Machine-learning estimates, not calculations

Task: estimate the surrogate hybrid DFT (HSE06) result for the (Lu(Si)–Nb(Si)) defect complex in sinoite (Si2N2O) (remark: shallow levels aren't counted).
Answer: (0/-) thermodynamic transition level below the conduction band edge 2.6 eV

Q: What does ML-estimated hybrid DFT (HSE06) give for Se on O's site next to Sn on Ga's site in beta-Ga2O3 (space group C2/m) (remark: shallow levels aren't counted)?
A: The (5+/3+) thermodynamic transition level below the conduction band edge is 3.82 eV.

Task: estimate the ML-hybrid DFT (HSE06) result for the (In(Hf)–N(O)) defect complex in zircon-type HfSiO4 (remark: shallow levels aren't counted).
Answer: (0/-) thermodynamic transition level below the conduction band edge 5.33 eV

Q: What does ML-predicted hybrid DFT (HSE06) give for the (Si(C)–Li(i)) defect complex in C (space group Fd-3m, #227) (remark: shallow levels aren't counted)?
A: The (0/-) thermodynamic transition level below the conduction band edge is 0.89 eV.

Task: estimate the estimated hybrid DFT (HSE06) result for the (Ta(Mo)–N(i)) defect complex in molybdenite (MoS2) (space group P63/mmc, #194) (remark: shallow levels aren't counted).
Answer: (0/-) thermodynamic transition level below the conduction band edge 0.29 eV

Q: What does ML-hybrid DFT (HSE06) give for the (Ga(O)–V(In)) defect complex in InGaZnO4 (space group P2/m, #10) (compositionally ordered alloy) (remark: shallow levels aren't counted)?
A: The (2+/+) thermodynamic transition level below the conduction band edge is 1.2 eV.

Task: estimate the ML-predicted hybrid DFT (HSE06) result for B on Hf's site next to interstitial Be in monoclinic HfO2 (space group P21/c) (remark: shallow levels aren't counted).
Answer: (-/2-) thermodynamic transition level below the conduction band edge 0.46 eV

Task: estimate the ML-estimated hybrid DFT (HSE06) result for the (Cr(Si)–In(Si)) defect complex in Si-I (remark: shallow levels aren't counted).
Answer: (+/0) thermodynamic transition level below the conduction band edge 0.5 eV

Q: What does ML-estimated hybrid DFT (HSE06) give for the (Hf(La)–Fe(i)) defect complex in hexagonal La2O3 (space group P-3m1, #164) (remark: shallow levels aren't counted)?
A: The (3+/2+) thermodynamic transition level below the conduction band edge is 2.82 eV.

Task: estimate the ML-hybrid DFT (HSE06) result for the (Na(Si)–Sn(Si)) defect complex in low quartz (SiO2) (remark: shallow levels aren't counted).
Answer: (-/2-) thermodynamic transition level below the conduction band edge 4.05 eV

Q: What does ML-hybrid DFT (HSE06) give for the (Ag(Ge)–H(i)) defect complex in alpha-quartz GeO2 (space group P3121, #152) (remark: shallow levels aren't counted)?
A: The (-/2-) thermodynamic transition level below the conduction band edge is 2.58 eV.

Task: estimate the ML-predicted hybrid DFT (HSE06) result for the (Be(Zn)–Si(S)) defect complex in sphalerite (ZnS) (remark: shallow levels aren't counted).
Answer: (2+/0) thermodynamic transition level below the conduction band edge 2.77 eV

Q: What does ML-estimated hybrid DFT (HSE06) give for the (Sc(Ga)–N(i)) defect complex in wurtzite GaN (remark: shallow levels aren't counted)?
A: The (+/0) thermodynamic transition level below the conduction band edge is 1.51 eV.

Task: estimate the ML-estimated hybrid DFT (HSE06) result for Li on Sn's site next to Si on Sn's site in rutile SnO2 (space group P42/mnm) (remark: shallow levels aren't counted).
Answer: (2-/3-) thermodynamic transition level below the conduction band edge 0.81 eV

Task: estimate the ML-hybrid DFT (HSE06) result for the (Sr(Al)–N(i)) defect complex in wurtzite AlN (remark: shallow levels aren't counted).
Answer: (0/-) thermodynamic transition level below the conduction band edge 2.81 eV

Q: What does ML-hybrid DFT (HSE06) give for Cl on O's site next to interstitial vanadium (V, which isn't a vacancy) in alpha-Al2O3 (space group R-3c) (remark: shallow levels aren't counted)?
A: The (4+/3+) thermodynamic transition level below the conduction band edge is 6.15 eV.